These calculated values have been blurred a little, so none is exact

At the approximate HSE06 hybrid DFT level, the La_{Hf}–Zr_{Hf} center in m-HfO2 (remark: the host may rearrange around La_Hf(+1)) shows a binding energy (positive if they attract) (La_Hf(+1) + Zr_Hf(0) → La_Hf–Zr_Hf(+1)) of 0.09 eV.